Estimates for ideal, clean interfaces

Formula & Functional & Remark & Result \\
\hline
tetragonal NbPd3(001) deposited on tetragonal Ba3In2O6(001) & ML-r2SCAN+rVV10 & this method failed a lab check: work of separation & work of interfacial separation 2.14 J/m2 \\
Fm-3m TiN(100) on Fm-3m Th(100) & ML-r2SCAN+rVV10 & - & work of interfacial separation 1.92 J/m2 \\
I4/mmm TiAl3(001) on Pnnm FeSe2(101) & ML-r2SCAN+rVV10 & this method failed a lab check: work of separation & work of interfacial separation 2.33 J/m2 \\
Ti-terminated Mn5Si3-type Ti5Si3(10−11)/Rh(111) interface & ML-r2SCAN+rVV10 & this method has passed no lab check, and failed one on pairs that react & work of separation (WoS) 5.24 J/m2 \\
F-43m YPtSb(110) on C2/c Nb2O5(001) & ML-r2SCAN+rVV10 & - & work of interfacial separation 1.5 J/m2 \\
cubic GaP(110) deposited on hexagonal TlInS2(10-12) & ML-r2SCAN+rVV10 & - & work of interfacial separation 0.84 J/m2 \\
AlB2-type YbSi2(10-11) deposited on orthorhombic Na2PtO2(001) & ML-r2SCAN+rVV10 & this method failed a lab check: work of separation & work of interfacial separation 0.71 J/m2 \\
hexagonal LaGa2(0001) deposited on L12-ordered CuAu3(111) & ML-r2SCAN+rVV10 & - & work of interfacial separation 2.71 J/m2 \\
monoclinic MoTe2(001) deposited on rhombohedral RbLuSe2(0001) & ML-r2SCAN+rVV10 & this method failed a lab check: work of separation & work of interfacial separation 0.33 J/m2 \\
stannite-type Cu2CdGeTe4(001) deposited on rhombohedral Ga2O3(0001) & ML-r2SCAN+rVV10 & - & work of interfacial separation 0.57 J/m2 \\
anti-ThCr2Si2-type Gd2BiO2(001) deposited on orthorhombic BaPd(010) & ML-r2SCAN+rVV10 & - & work of interfacial separation 1.44 J/m2 \\
tetragonal Pt2Si(100) deposited on hexagonal YB2(10-11) & ML-r2SCAN+rVV10 & - & work of interfacial separation 2.95 J/m2 \\
hexagonal AuSn(0001) deposited on orthorhombic CdP2(100) & ML-r2SCAN+rVV10 & this method failed a lab check: work of separation & work of interfacial separation 1.21 J/m2 \\
orthorhombic FeSe2(001) deposited on orthorhombic TlF3(010) & ML-r2SCAN+rVV10 & - & work of interfacial separation 1.53 J/m2 \\
hexagonal SrAg5(0001) deposited on orthorhombic AlGaN2(100) [wurtzite (11-20)] & ML-r2SCAN+rVV10 & this method failed a lab check: work of separation & work of interfacial separation 1.37 J/m2 \\
hexagonal TiB2(10-11) deposited on cubic Cs2GeF6(111) & ML-r2SCAN+rVV10 & this method failed a lab check: work of separation & work of interfacial separation 0.62 J/m2 \\
bct In(110) deposited on orthorhombic PtSi(100) & ML-r2SCAN+rVV10 & - & work of interfacial separation 2.13 J/m2 \\
hexagonal ScTe(10-13) deposited on trigonal MgI2(0001) & ML-r2SCAN+rVV10 & this method failed a lab check: work of separation & work of interfacial separation 0.31 J/m2 \\
orthorhombic BeSiN2(010) deposited on orthorhombic Si2N2O(110) & ML-r2SCAN+rVV10 & - & work of interfacial separation 3.75 J/m2 \\
tetragonal Nb4N5(100) deposited on cubic LuPd(100) & ML-r2SCAN+rVV10 & - & work of interfacial separation 3.62 J/m2 \\
hexagonal LaGa2(0001) deposited on rhombohedral RbTbSe2(0001) & ML-r2SCAN+rVV10 & this method failed a lab check: work of separation & work of interfacial separation 0.69 J/m2 \\
orthorhombic Nb2C(100) deposited on t-HfO2(001) & ML-r2SCAN+rVV10 & this method failed a lab check: work of separation & work of interfacial separation 2.19 J/m2 \\
scheelite ZrGeO4(001) deposited on tetragonal BaHI(001) & ML-r2SCAN+rVV10 & - & work of interfacial separation 0.32 J/m2 \\
tetragonal Hf2Ge(101) deposited on trigonal Ni2In3(01-11) & ML-r2SCAN+rVV10 & - & work of interfacial separation 2.54 J/m2 \\